ML-r2SCAN+rVV10 predicts that Ta3TeI7 [#186] has an effective mass of a hole (m*h) of 5.9 m₀.

ML-r2SCAN+U predicts that TiV4Sb2P7O28 [#1] has an effective mass of a hole (m*h) of 25.3 m₀.